Estimated by a model fitted to DFT

crystal & theory & remark & work of interfacial separation [J m⁻²] \\
\hline
CoSi(111) [P2_13]/Pd2Si(0001) [P-62m] stack & ML-predicted r2SCAN+rVV10 & - & 4.26 \\
I4/mmm Bi2O2Se(112) on Cmcm AgCuS(100) & ML-predicted r2SCAN+rVV10 & - & 0.65 \\
NbSi2(0001) [P6_222]/K3As(0001) [P6_3/mmc] stack & ML-predicted r2SCAN+rVV10 & this method failed a lab check: work of separation & 0.72 \\
Fd-3m Ge(111) on P-3m1 CaMg2Sb2(10-11) & ML-predicted r2SCAN+rVV10 & - & 0.95 \\
NdHg(111) [Pm-3m]/NiSb(0001) [P6_3/mmc] stack & ML-predicted r2SCAN+rVV10 & - & 2.82 \\
SnS2(0001) [P-3m1]/SrCuAs(0001) [P6_3/mmc] stack & ML-predicted r2SCAN+rVV10 & - & 1.03 \\
Cu2ZnSnS4(100) [I-4]/GdTaO4(001) [P2/c] stack & ML-predicted r2SCAN+rVV10 & - & 0.89 \\
LaCuO3(01-12) [R-3c]/MgAu(110) [Pm-3m] stack & ML-predicted r2SCAN+rVV10 & - & 4.02 \\